Estimates, from a fitted model

Near room temperature, the ML-estimated fusion temperature of YTi<sub>2</sub>Ru<sub>4</sub> is 1947 K.

The material of interest, Ho<sub>2</sub>CaSn<sub>4</sub>O<sub>12</sub>, has an ML-estimated volume per atom of 12.62 Å³ per atom.

The accepted ML-estimated thermal conductivity of Nd3Al5O12 is 13 W/(m K).

Per our discussion, Ta0.98Ti0.9702Zr0.0098V0.04C2 has an ML-estimated Young modulus of 703 GPa.